* glassy Si–Ba–Sc–O–N (24 at.% Si, 17.7 at.% Ba, 3.6 at.% Sc, 21.9 at.% O and 32.8 at.% N): ML-r2SCAN with HSE06's shift (remark: a learned potential made the glass; this method failed a lab check) estimated optical gap E_opt from Tauc extrapolation 3.55 eV
* glassy AsSbSe (atomic ratio As:Sb:Se = 24:36:40): ML-r2SCAN with HSE06's shift (remark: a learned potential made the glass; this method failed a lab check) estimated optical gap E_opt from Tauc extrapolation 0.87 eV
* amorphous As45B38Sr17 oxide: ML-r2SCAN with HSE06's shift (remark: a learned potential made the glass; this method failed a lab check) estimated optical gap E_opt from Tauc extrapolation 5.22 eV
* glassy Mg27.8B8.7Al9.1O54.4: ML-r2SCAN with HSE06's shift (remark: a learned potential made the glass; this method failed a lab check) estimated optical gap E_opt from Tauc extrapolation 5.05 eV
* amorphous Si45Sn30Te25: ML-r2SCAN with HSE06's shift (remark: a learned potential made the glass; this method failed a lab check) estimated optical gap E_opt from Tauc extrapolation 0.48 eV
* glassy PTe4: ML-r2SCAN with HSE06's shift (remark: a learned potential made the glass; this method failed a lab check) estimated optical gap E_opt from Tauc extrapolation 0.52 eV
* glassy AsSbTeSe (atomic ratio As:Sb:Te:Se = 10:7:45:38): ML-r2SCAN with HSE06's shift (remark: a learned potential made the glass; this method failed a lab check) estimated optical gap E_opt from Tauc extrapolation 0.77 eV
* glassy GeAsTeSe (atomic ratio Ge:As:Te:Se = 39:19:26:16): ML-r2SCAN with HSE06's shift (remark: a learned potential made the glass; this method failed a lab check) estimated optical gap E_opt from Tauc extrapolation 0.58 eV
* glassy Al22.2B15.4Sn2O60.4: ML-r2SCAN with HSE06's shift (remark: a learned potential made the glass; this method failed a lab check) estimated optical gap E_opt from Tauc extrapolation 5.09 eV
* glassy GePSe (atomic ratio Ge:P:Se = 39:9:52): ML-r2SCAN with HSE06's shift (remark: a learned potential made the glass; this method failed a lab check) estimated optical gap E_opt from Tauc extrapolation 1.11 eV
* glassy Bi16.9Ti12.4Y6.4La1.9O62.5: ML-r2SCAN with HSE06's shift (remark: a learned potential made the glass; this method failed a lab check) estimated optical gap E_opt from Tauc extrapolation 3.62 eV
* amorphous Zn7Se93: ML-r2SCAN with HSE06's shift (remark: a learned potential made the glass; this method failed a lab check) estimated optical gap E_opt from Tauc extrapolation 1.41 eV
* glassy In13.9Ga11.2Zn8.5W5O61.3: ML-r2SCAN with HSE06's shift (remark: a learned potential made the glass; this method failed a lab check) estimated optical gap E_opt from Tauc extrapolation 3.25 eV
* amorphous Zr43Bi35Si22 oxide: ML-r2SCAN with HSE06's shift (remark: a learned potential made the glass; this method failed a lab check) estimated optical gap E_opt from Tauc extrapolation 4.06 eV
* glassy Si17.7P9.3La3.3Ca3O66.7: ML-r2SCAN with HSE06's shift (remark: a learned potential made the glass; this method failed a lab check) estimated optical gap E_opt from Tauc extrapolation 6.86 eV
* glassy Sr45.4Na6.2O48.5: ML-r2SCAN with HSE06's shift (remark: a learned potential made the glass; this method failed a lab check) estimated optical gap E_opt from Tauc extrapolation 3.49 eV
* glassy Al25.8Si7.9K7.9O58.4: ML-r2SCAN with HSE06's shift (remark: a learned potential made the glass; this method failed a lab check) estimated optical gap E_opt from Tauc extrapolation 5.63 eV
* glassy Zr–Ca–O–N (22.5 at.% Zr, 17.7 at.% Ca, 54.5 at.% O and 5.4 at.% N): ML-r2SCAN with HSE06's shift (remark: a learned potential made the glass; this method failed a lab check) estimated optical gap E_opt from Tauc extrapolation 4.17 eV
* glassy Ta10.8Nb9.3Zr7.5Ge2.4O70: ML-r2SCAN with HSE06's shift (remark: a learned potential made the glass; this method failed a lab check) estimated optical gap E_opt from Tauc extrapolation 4.43 eV
* glassy Hf–Si–O–N (26.2 at.% Hf, 12.3 at.% Si, 30.8 at.% O and 30.8 at.% N): ML-r2SCAN with HSE06's shift (remark: a learned potential made the glass; this method failed a lab check) estimated optical gap E_opt from Tauc extrapolation 3.61 eV
* amorphous Sn47B34Sb10Si9 oxide: ML-r2SCAN with HSE06's shift (remark: a learned potential made the glass; this method failed a lab check) estimated optical gap E_opt from Tauc extrapolation 3.29 eV
* glassy Al–Ga–O–N (37 at.% Al, 8.1 at.% Ga, 29.1 at.% O and 25.8 at.% N): ML-r2SCAN with HSE06's shift (remark: a learned potential made the glass; this method failed a lab check) estimated optical gap E_opt from Tauc extrapolation 3.84 eV
* glassy AlGeSe (atomic ratio Al:Ge:Se = 28:25:47): ML-r2SCAN with HSE06's shift (remark: a learned potential made the glass; this method failed a lab check) estimated optical gap E_opt from Tauc extrapolation 1.51 eV
* glassy Zr22.2Nb9.5O68.3: ML-r2SCAN with HSE06's shift (remark: a learned potential made the glass; this method failed a lab check) estimated optical gap E_opt from Tauc extrapolation 4.40 eV